Estimates, from a fitted model

For CuAl0.42Ga0.58O2, the room-temperature ML-estimated forbidden gap is 2.59 electron-volts.